Rough figures, taken from calculations and perturbed at random

1. BAs (space group F-43m), Au on interstitial sites [-1], zinc-blende: approximate r2SCAN migration barrier (within the (1 1 -1) plane) 1.88 eV
2. AlAs (space group F-43m), Zn interstitial, q = +2, zinc-blende: approximate r2SCAN migration energy (in all three dimensions) 0.73 eV
3. SiGe (space group F-43m), diffusing B interstitials in the -1 charge state, ordered zinc-blende: approximate r2SCAN migration barrier (in all three dimensions) 0.64 eV
4. Cu (space group Fm-3m), Al on Cu moving with a neighbouring V_Cu, fcc: approximate r2SCAN rate-limiting migration barrier (in all three dimensions) 0.94 eV
5. silicon, As on Si moving with a neighbouring V_Si with charge 0, unpaired electrons: 1: approximate HSE06 diffusion barrier (in all three dimensions) 1.64 eV
6. wurtzite AlN, Ni interstitial in charge state +2, unpaired electrons: 2: approximate r2SCAN migration enthalpy (within the (0 0 1) plane) 1.97 eV
7. ZrSiO4 (space group I41/amd), Au migration by the interstitial mechanism, zircon-type, charge -1: approximate HSE06 energy barrier for diffusion (excluding formation) (along [0 0 1]) 0.68 eV
8. SiC (space group P63mc), Al on interstitial sites carrying total charge +1, 4H: approximate HSE06 energy barrier for diffusion (excluding formation) (within the (0 0 1) plane) 1.69 eV
9. BN (space group P63/mmc), migration of interstitial La, hexagonal, charge +3: approximate HSE06 long-range migration barrier (within the (0 0 1) plane) 0.3 eV
10. Mo (space group Im-3m), Pd hopping via vacancies, bcc, on Mo's site, paired with a vacancy of Mo: approximate r2SCAN migration enthalpy (in all three dimensions) 1.07 eV
11. GaN (space group P63mc), interstitial P diffusion, wurtzite, charge -1: approximate r2SCAN (remark: In r2SCAN a form with the displaced host atom further from the guest, or the host further rearranged, lies up to 0.5 eV below the lowest compact form) migration barrier (within the (0 0 1) plane) 1.37 eV
12. GaSb, interstitial W atoms in charge state 0, zinc-blende: approximate r2SCAN (remark: At the highest saddle the closed shell isn't the lowest electronic state; If the spin changes on the way, to 2 unpaired electrons, the barrier in r2SCAN in the smaller cell could be as low as 1.24 eV; In r2SCAN, in the smaller cell, this record's own spin lies at only 1.50 eV at the highest saddle of the path with 2 unpaired electrons; If the spin changes on the way, to 4 unpaired electrons, the barrier in HSE06 could be as low as 1.10 eV) rate-limiting migration barrier (in all three dimensions) 1.69 eV
13. Cu2O, Fe atom at an interstitial site carrying total charge +1, cuprite, unpaired electrons: 3: approximate r2SCAN (remark: The search reached its limit of time before it had tried every likely hop, so a lower path is likelier than usual; The lowest form's or the saddle's largest moves, in the smaller cell and then in HSE06, add up to over 0.8 Å, so HSE06's value is less sure) rate-limiting migration barrier (in all three dimensions) 0.83 eV
14. zinc-blende ZnS, Mg interstitial in the +2 charge state: approximate r2SCAN activation energy for migration (in all three dimensions) 0.85 eV
15. SnO (space group P4/nmm), Al migration by the interstitial mechanism, tetragonal, charge +1: approximate HSE06 (remark: r2SCAN's barrier changed by +0.39 eV from the smaller supercell to the larger, so it may not be converged in the cell's size) migration enthalpy (within the (0 0 1) plane) 2.26 eV
16. Si3N4 (space group P63/m), migration of interstitial Zn, β-phase, charge +2: approximate r2SCAN (remark: The lowest form's or the saddle's largest moves, in the smaller cell and then in HSE06, add up to over 0.8 Å, so HSE06's value is less sure) migration barrier (along [0 0 1]) 0.43 eV